This document contains no calculations or measurements, only machine-learned estimates of what each named method would give. Some random noise has been added.

Result for Ti at an interstitial site trapped by a vacant site bordered by two Zn in substitutional positions in Si (Fd-3m), ML-HSE06 level, capture energy (drop in energy on adding one neutral interstitial to the neutral cluster): about 2.5 eV.
For Pd at an interstitial site next to the Zr-on-Mo substitution in MoS2 (P63/mmc), the ML-HSE06 neutral-pair binding energy (positive when the pair is more stable than its separate neutral parts) is 1.4 eV.
Within the ML-HSE06 approximation, the total cluster binding energy for a complex of one vacancy and three Mg on adjoining lattice sites in germanium (remark: all defects neutral) takes the value 3.5 eV.
For a system consisting of a single S interstitial as a nearest neighbour of Sr on the Ge sublattice in Ge (Fd-3m) (remark: all defects neutral), the ML-HSE06 defect-pair binding energy is 1.63 eV.
